Machine-learning estimates, not calculations

| formula | theory | remark | work of separation [J/m²] |
|---|---|---|---|
| film of Pm-3m LaZn(111) on Fd-3m Ge(111) | surrogate r2SCAN+rVV10 | this method failed a lab check: work of separation | 2.3 |
| film of Im-3m Mo(100) on Pm-3m CuAu<sub>3</sub>(100) | surrogate r2SCAN+rVV10 | - | 3.6 |
| film of Cmcm CaAg(010) on C2/m HgCdO<sub>2</sub>(11-1) | surrogate r2SCAN+rVV10 | this method failed a lab check: work of separation | 2.4 |
| film of Cmcm CrB(010) on Fm-3m SnF<sub>3</sub>(100) | surrogate r2SCAN+rVV10 | this method failed a lab check: work of separation | 1.8 |
| Co(0001) on HfSiO4(100) (zircon structure) | surrogate r2SCAN+rVV10 | this method failed a lab check: a work of adhesion's change between two substrates | 0.9 |
| film of P-3m1 MgAl<sub>2</sub>C<sub>2</sub>(10-11) on P-3m1 La<sub>2</sub>O<sub>2</sub>S(01-11) | surrogate r2SCAN+rVV10 | - | 1.1 |
| I4/mmm MoSi2(110) on I4/mcm BaTe2(101) | surrogate r2SCAN+rVV10 | this method failed a lab check: work of separation | 1.3 |
| P6/mmm TaB2(10-11) on P63/mmc Os(0001) | surrogate r2SCAN+rVV10 | - | 4.1 |